Surrogate-model predictions

β-gallium oxide [C2/m], arsenic dopant on a gallium site next to a magnesium dopant on a gallium site by estimated HSE06 => binding energy (positive if they attract) (As_Ga(0) + Mg_Ga(-1) → As_Ga–Mg_Ga(-1)) 0.1 eV
monoclinic ZrO2 [P21/c], interstitial Fe next to interstitial Na by estimated HSE06 => binding energy (positive if they attract) (between neutral defects) 0.48 eV
3C-SiC [F-43m], Be on Si's site next to Ti on Si's site by surrogate HSE06 => binding energy (positive if they attract) (between neutral defects) 0.07 eV
HZO (HfZrO<sub>4</sub>) [Pc], indium dopant on a zirconium site next to manganese at an interstitial site, compositionally ordered alloy by surrogate HSE06 => binding energy (positive if they attract) (In_Zr(0) + Mn_i(+5) → In_Zr–Mn_i(+5)) 0.98 eV
α-alumina, chlorine dopant on an oxygen site next to a scandium dopant on an aluminum site by ML-estimated HSE06 => binding energy (positive if they attract) (between neutral defects) 1.13 eV
polar orthorhombic hafnium oxide [Pca2<sub>1</sub>], indium dopant on a hafnium site next to a lanthanum dopant on a hafnium site by estimated HSE06 => binding energy (positive if they attract) (Fermi level at the host's own trapped hole's level) 0.67 eV
zinc-blende CdTe [F-43m], Si on Te's site next to interstitial Cl by estimated HSE06 => binding energy (positive if they attract) (Fermi level at the conduction band's bottom) -0.68 eV
diamond (carbon), gallium substitutional next to iron at an interstitial site by surrogate HSE06 => binding energy (positive if they attract) (Ga_C(-1) + Fe_i(0) → Ga_C–Fe_i(-1)) 0.63 eV
c-silicon, silver substitutional next to a carbon substitutional by estimated HSE06 => binding energy (positive if they attract) (Ag_Si(-1) + C_Si(0) → Ag_Si–C_Si(-1)) 0.91 eV
molybdenite (molybdenum disulfide) [P6<sub>3</sub>/mmc], aluminum dopant on a molybdenum site next to a gallium dopant on a molybdenum site by ML-HSE06 => binding energy (positive if they attract) (Al_Mo(-2) + Ga_Mo(-1) → Al_Mo–Ga_Mo(-3)) -0.28 eV
A-lanthanum oxide, copper at an interstitial site next to the lanthanum self-interstitial by surrogate HSE06 => binding energy (positive if they attract) (Cu_i(-1) + La_i(-1) → Cu_i–La_i(-2)) 0.61 eV
wurtzite gallium nitride, beryllium at an interstitial site next to beryllium at an interstitial site by ML-HSE06 => binding energy (positive if they attract) (Fermi level at mid-gap) -1.53 eV
cubic indium oxide, phosphorus dopant on an indium site next to chlorine at an interstitial site by estimated HSE06 => binding energy (positive if they attract) (P_In(0) + Cl_i(+1) → P_In–Cl_i(+1)) 1.15 eV
α-quartz silica, arsenic dopant on an oxygen site next to lithium at an interstitial site by ML-HSE06 => binding energy (positive if they attract) (between neutral defects) 5.06 eV
rhombohedral perovskite lanthanum aluminate, strontium dopant on a lanthanum site next to a titanium dopant on a lanthanum site by surrogate HSE06 => binding energy (positive if they attract) (Sr_La(-1) + Ti_La(0) → Sr_La–Ti_La(-1)) 0.08 eV
zinc-blende indium phosphide, fluorine dopant on a phosphorus site next to an yttrium dopant on an indium site by ML-estimated HSE06 => binding energy (positive if they attract) (F_P(+1) + Y_In(0) → F_P–Y_In(+1)) 0.68 eV
ZB gallium arsenide, strontium dopant on a gallium site next to an arsenic vacancy by ML-predicted HSE06 => binding energy (positive if they attract) (between neutral defects) 2.39 eV
wurtzite ZnO [P63mc], Ge on Zn's site next to Mg on Zn's site by ML-HSE06 => binding energy (positive if they attract) (between neutral defects) -0.01 eV
cubic boron arsenide [F-43m], hafnium dopant on a boron site next to a boron vacancy by ML-HSE06 => binding energy (positive if they attract) (between neutral defects) 2.47 eV
romarchite (tin monoxide), titanium dopant on a tin site next to a titanium dopant on a tin site by ML-estimated HSE06 => binding energy (positive if they attract) (Ti_Sn(0) + Ti_Sn(0) → Ti_Sn–Ti_Sn(0)) -0.01 eV
HfSiO4 [I41/amd], In on Si's site next to Te on O's site by ML-estimated HSE06 => binding energy (positive if they attract) (In_Si(-1) + Te_O(+1) → In_Si–Te_O(0)) 1.36 eV
CuAu-I ordered GaInAs<sub>2</sub>, sulfur dopant on an arsenic site next to vanadium at an interstitial site, compositionally ordered alloy by ML-estimated HSE06 => binding energy (positive if they attract) (S_As(+1) + vanadium_i(+1) → S_As–vanadium_i(+2)) -0.19 eV
β-Si3N4 [P63/m], La on Si's site next to interstitial H by ML-predicted HSE06 => binding energy (positive if they attract) (Fermi level at mid-gap) 1.61 eV
InGaZnO4 [P2/m], Li on Ga's site next to Sn on In's site, an ordered alloy by ML-HSE06 => binding energy (positive if they attract) (Fermi level at the valence band's top) -0.16 eV
bromellite (beryllium oxide), calcium dopant on a beryllium site next to a fluorine dopant on an oxygen site by ML-estimated HSE06 => binding energy (positive if they attract) (between neutral defects) 1.3 eV
w-aluminum nitride, indium dopant on an aluminum site next to a magnesium dopant on an aluminum site by surrogate HSE06 => binding energy (positive if they attract) (Fermi level at the conduction band's bottom) -0.05 eV
rutile germanium dioxide [P4<sub>2</sub>/mnm], antimony dopant on a germanium site next to carbon at an interstitial site by estimated HSE06 => binding energy (positive if they attract) (Sb_Ge(+1) + C_i(+2) → Sb_Ge–C_i(+3)) -0.55 eV